# A fitted model's guesses for possibly hypothetical materials (not calculations)

ML-r²SCAN run on Mg2SiS4 (Pnma) finished: mean phonon frequency = 266 cm⁻¹
ML-r2SCAN+U run on Sc2V2O7 (I41/a) finished: maximum spin moment within an atomic sphere = 0.8 Bohr magnetons